Surrogate-model predictions

With surrogate HSE06, we obtain for phosphorus in place of one zirconium atom next to tungsten substituting for hafnium in Hf0.5Zr0.5O2 in hafnia's polar orthorhombic form, with Hf and Zr in alternate (001) planes an energy gain upon P_Zr(-1) + W_Hf(-1) → P_Zr–W_Hf(-2) of 0.33 eV.
With estimated HSE06, we obtain for substitutional La on the In site as a nearest neighbour of the Fe interstitial in bixbyite In2O3 (space group Ia-3) a binding energy (positive if they attract) (La_In(0) + Fe_i(0) → La_In–Fe_i(0)) of 0.14 eV.
With surrogate HSE06, we obtain for the Sc_Si-Te_O complex in α-quartz SiO2 (space group P3221) a complex binding energy with E_F at mid-gap of 0.63 eV.
Calculations on a Nb_Zr substitution next to a Ti_Zr substitution in monoclinic ZrO2 with surrogate HSE06 yield a complex binding energy for total charge -1 of 0.07 eV.
Calculations on the vanadium interstitial complexed with the nitrogen interstitial in zinc blende BAs with estimated HSE06 hybrid DFT yield a binding energy (positive if they attract) (N_i(0) + vanadium_i(+1) → N_i–vanadium_i(+1)) of 1.26 eV.
With surrogate HSE06, we obtain for C at an O site paired with Cu on the Hf site in monoclinic HfO2 (space group P21/c) a charge-conserving binding energy for C_O(-1) + Cu_Hf(-2) → C_O–Cu_Hf(-3) of 1.24 eV.
With surrogate HSE06, we obtain for a complex of a Be_i interstitial and a Ni_i interstitial in cubic Sc2O3 a pair binding energy (Be_i(+2) + Ni_i(+2) → Be_i–Ni_i(+4)) of -0.93 eV.
Calculations on the N_Si-Fe_i pair in diamond cubic Si (space group Fd-3m) with estimated HSE06 yield a binding energy evaluated at the valence band's top of 0.55 eV.
Calculations on the nearest-neighbour pair of the Pd_Si substitutional defect and P on the C sublattice in 4H-SiC with ML-predicted HSE06 yield a binding energy (positive if they attract) (between neutral defects) of 2.98 eV.
With surrogate HSE06, we obtain for interstitial F next to interstitial Li in diamond-cubic Ge (space group Fd-3m) a binding energy (positive if they attract) (F_i(-1) + Li_i(+1) → F_i–Li_i(0)) of 0.55 eV.
With ML-predicted HSE06, we obtain for substitutional Te on the O site and the Be interstitial side by side in α-Al2O3 (space group R-3c) a binding energy (positive if they attract) (between neutral defects) of 0.56 eV.
With surrogate HSE06, we obtain for N at a site normally held by Ga next to substitutional O on the N site in wurtzite GaN (space group P63mc) a binding energy for E_F pinned at the valence band's top of -0.5 eV.